* hexagonal Hf<sub>2</sub>Pd<sub>12</sub>As<sub>7</sub> [P-6, No. 174], neutral palladium vacancy, in the palladium-rich limit: ML-r2SCAN ΔE<sub>f</sub> 0.48 eV
* K<sub>x</sub>Na<sub>1−x</sub>TaO<sub>3</sub> (x = 0.5)/Ba<sub>x</sub>Pb<sub>1−x</sub>SnO<sub>3</sub> (x = 0.5) heterojunction on Ba<sub>0.5</sub>Sr<sub>0.5</sub>ZrO<sub>3</sub>(001): an ML model of a dielectric-dependent hybrid+SOC (remark: this method failed a lab check) ΔE<sub>c</sub> (Ba<sub>0.5</sub>Pb<sub>0.5</sub>SnO<sub>3</sub> relative to K<sub>0.5</sub>Na<sub>0.5</sub>TaO<sub>3</sub>) -0.68 eV
* glassy ZrLaON (33.8 at.% Zr, 2.9 at.% La, 45.5 at.% O and 17.7 at.% N): ML-r2SCAN+rVV10 (remark: a learned potential made the glass) ρ 5.62 g/cc
* trigonal Ca<sub>4</sub>LaThTa<sub>2</sub>Te<sub>14</sub> [P-3m1, No. 164]: ML-PBEsol estimated energy band gap 0.00 eV
* LaScO3/Sr0.5Pb0.5SnO3 on Ba0.5Pb0.5SnO3(001): an ML model of a dielectric-dependent hybrid+SOC (remark: this method failed a lab check) ΔE<sub>v</sub> (LaScO<sub>3</sub> relative to Sr<sub>0.5</sub>Pb<sub>0.5</sub>SnO<sub>3</sub>) -0.37 eV
* amorphous Al53Se47 oxynitride with 30% N: ML-r2SCAN (remark: a learned potential made the glass) ΔE<sub>form</sub> -1.93 eV/atom
* monoclinic TaGeBiTe<sub>5</sub> [Cm, No. 8]: ML-r2SCAN+rVV10 Drude plasma frequency 1.11 eV
* P63/mmc MoS2(0001) on Fm-3m CaO(100): ML-r2SCAN+rVV10 (remark: this method failed a lab check) ideal work of separation 0.42 J m-2
* tetragonal CePaN<sub>2</sub>Te [I4mm, No. 107]: ML-r2SCAN m<sub>h</sub>* 17.9 m_0
* Pt8Cu2Au [C2/m]: ML-r2SCAN Drude plasma frequency 3.56 eV
* hexagonal Ti<sub>5</sub>Ge<sub>4</sub> [P6<sub>3</sub>/mcm, No. 193]: ML-r2SCAN compression modulus 139 GPa
* monolayer GeSe on Sn(101): ML-r2SCAN+rVV10 energy per unit area to separate the interface into unrelaxed slabs 0.51 J m-2
* trigonal TbHf<sub>4</sub>P<sub>12</sub>(0001) [P-3, No. 147]: ML-r2SCAN surface energy 0.91 J m-2
* hexagonal Al [P6<sub>3</sub>/mmc, No. 194], Si at infinite dilution: ML-r2SCAN enthalpy of dissolution of the solute from its elemental form 0.67 eV
* glassy Sb-Se-In (35 at.% Se and 18 at.% In, balance Sb): ML-r2SCAN+rVV10 (remark: a learned potential made the glass) tensile modulus 31.6 GPa
* CeS2 [Fd-3m], neutral S vacancy, S-rich: ML-r2SCAN ΔE<sub>f</sub> 1.55 eV
* Rh(001) on KCl(001) (rock salt structure): ML-r2SCAN+rVV10 with HSE06 band edges n-SBH 2.60 eV
* tetragonal BaHfN<sub>2</sub>(001) on orthorhombic BaGeO<sub>3</sub>(001): ML-r2SCAN+rVV10 with HSE06 band edges ΔE<sub>v</sub> (BaHfN<sub>2</sub> relative to BaGeO<sub>3</sub>) 3.73 eV
* glassy aluminum tantalum oxide (Ta/(Al+Ta) = 0.48): ML-r2SCAN+rVV10 (remark: a learned potential made the glass) tensile modulus 112 GPa
* amorphous Ag55Zn35W10 oxide: ML-r2SCAN (remark: a learned potential made the glass) ε<sub>s</sub> 16.4
* glassy HfZrTaON (21.3 at.% Hf, 9.4 at.% Zr, 6.7 at.% Ta, 31.3 at.% O and 31.3 at.% N): ML-r2SCAN+rVV10 (remark: a learned potential made the glass) ρ 8.86 g/cc
* monoclinic K<sub>2</sub>NbO<sub>5</sub> [Cm, No. 8]: ML-PBE0 estimated energy band gap 4.93 eV
* monoclinic ZnAuAs<sub>4</sub> [P2<sub>1</sub>/c, No. 14]: ML-r2SCAN Drude plasma frequency 3.50 eV
* Ag2CdSnS4 [Pc], Al on Sn's site: ML-HSE06 (remark: further charges may be stable) (-/0) level relative to the valence band maximum 0.08 eV